- CaO₆TeTi (space group P312, no. 149), Cl_O center: ML-DD-RSH-CAM (remark: further charges may be stable) donor level (0/+) above Ev 4.72 eV